Q: What does ML-r2SCAN meta-GGA give for KN2 in Immm?
A: The mdh* is 4 m_0.

Q: What does ML-r2SCAN shifted to the HSE06 gap give for BeSeS₁₈O₅₈ in #15?
A: The long-wavelength index of refraction is 1.6.

Q: What does ML-r2SCAN meta-GGA give for Sc₂ZrNi₄Sn₂Si₂ in #71?
A: The real part of the dielectric function at 633 nm is 5.

Q: What does ML-r2SCAN+U shifted to the HSE06 gap give for BaCrF₆ in #12?
A: The Abbe number is 32.